1. Y2CuGa7 [P-4m2]: ML-r²SCAN interband ε2 (5 eV) 7.71
2. C26H34Cs2Cl10O6 [P-1]: ML-r2SCAN+rVV10 shifted to the HSE06 gap Abbe number 23.2
3. Ca6PdRh5 [Cmmm]: ML-r²SCAN sunlight absorbed by an opaque piece 33.8 %
4. Fr4HSe4O8F3 [Pnma]: ML-r²SCAN highest polar longitudinal frequency 2264 cm-1
5. cesium hexafluorostannate [Fm-3m]: ML-r2SCAN+rVV10 mean sound speed 1.44 km/s
6. In4SiMo2O14 [P212121]: ML-r2SCAN shifted to the HSE06 gap refractive index at 589 nm (along c) 2.04
7. Ti2FeCoRh2Si2 [P4mm]: ML-r²SCAN log moment slope with log volume 1.83
8. C14I4Cl4F6 [Fddd]: ML-r2SCAN+rVV10 shifted to the HSE06 gap refractive index at 589 nm 1.99